Calculated results with some random noise added

[approximate hybrid DFT (HSE06)] beta-trisilicon tetranitride, Ge substituting for Si neighboring a Si-on-N antisite (remark: Ge_Si–Si_N(0) can rearrange into a lower defect; Ge_Si–Si_N can rearrange into a lower defect): pair binding energy for neutral pair from neutral constituents (positive means attraction) = 1.68 eV